Output of a DFT surrogate for real and hypothetical materials (not simulated directly).

According to ML-r2SCAN meta-GGA, MnRuSb₂ in P3̄m1, No. 164 has an estimated bandgap of 0.0 eV.
According to ML-r2SCAN meta-GGA, Sc₄SbNSe₂ in R3̄m, No. 166 has a formation energy from the elements of -1.6 eV per atom.
According to ML-r²SCAN with HSE06's shift, amorphous Zr84Hf16 oxide (remark: a learned potential made the glass; this method failed a lab check) has an estimated Tauc gap of 5.1 eV.
At the ML-r2SCAN meta-GGA level, Ca₂B₂O₅ in P1̄, No. 2 shows an average LTC at 300 K excluding isotope scattering, from r2SCAN Boltzmann transport calculations of 4 W/mK.
At the ML-r2SCAN meta-GGA level, CsY₁₈Au₃₈ in P4/mmm, No. 123 shows a plasma energy of 3.4 eV.
According to ML-r2SCAN meta-GGA, Ir₃Ta₇ in Im3̄m, No. 229 has an average linear thermal expansion coefficient at 300 K of 6 ppm/K.
According to ML-DFT (PBEsol), the (1 1 3) TiMoMnRu₃Ga₂ surface in Cmme, No. 67 has an E_surf of 2.6 J m-2.
According to ML-r2SCAN meta-GGA, In₂Ni₂SbPd₁₂Pt₂ in Amm2, No. 38 has a bulk modulus K of 175 GPa.